Machine-learning estimates, not calculations

ML-HSE06 predicts that the Fe_i defect paired with Lu substituting for Hf at nearest-neighbour distance in monoclinic HfO2 (remark: shallow levels aren't counted) has a distance of the +1/0 level below the conduction band of 3.09 eV.

ML-estimated HSE06 gives a complex of Se on the O site and a vacant O site in anatase TiO2 (remark: shallow levels aren't counted) a E_C − ε(+6/+4) of 2.24 eV.

estimated HSE06 gives Cd substituting for Al paired with substitutional Si on the Al site at nearest-neighbour distance in wurtzite AlN in P63mc (remark: shallow levels aren't counted) a CBM-referenced depth of ε(+1/0) of 5.13 eV.

estimated HSE06 gives the Zr vacancy with one Ga atom in place of a host Zr atom as its nearest neighbour in monoclinic ZrO2 (remark: shallow levels aren't counted) a depth of the -3/-5 level below the CBM of 2.87 eV.

ML-estimated HSE06 predicts that a Pt atom occupying a Si site beside a K_C substitution in 4H-SiC in P63mc (remark: shallow levels aren't counted) has a depth of the -2/-3 level below the CBM of 0.5 eV.

ML-HSE06 gives a Si_Sn substitution beside In on the Sn site in rutile SnO2 in P42/mnm (remark: shallow levels aren't counted) a +1/0 thermodynamic level below the CBM of 2.44 eV.

ML-predicted HSE06 predicts that the 1NN complex of Al occupying one Mg site with an extra O atom between lattice sites in rock-salt MgO (remark: shallow levels aren't counted) has a +2/+1 thermodynamic level below the CBM of 6.33 eV.

ML-predicted HSE06 gives the Cd_i-Cu_i complex in zinc-blende CdTe (remark: shallow levels aren't counted) a +3/+1 thermodynamic level below the CBM of 0.46 eV.

ML-estimated HSE06 gives N on Ge's site next to interstitial Ge in diamond-cubic Ge in Fd-3m (remark: shallow levels aren't counted) a transition level below conduction band (+1/-1) of 0.1 eV.

estimated HSE06 gives the 1NN complex of the In_Ge substitutional defect with substitutional Cl on the O site in quartz-type GeO2 (remark: shallow levels aren't counted) a transition level below conduction band (+2/+1) of 5.32 eV.

ML-predicted HSE06 gives the W-on-Zn substitution paired with the Na_i defect at nearest-neighbour distance in zinc-blende ZnS (remark: shallow levels aren't counted) a charge transition level (+1/0) below the conduction band minimum of 0.88 eV.

surrogate HSE06 gives the Zn-on-Si substitution adjacent to the In-on-Si substitution in c-Si (remark: shallow levels aren't counted) a charge transition level (0/-1) below the conduction band minimum of 0.63 eV.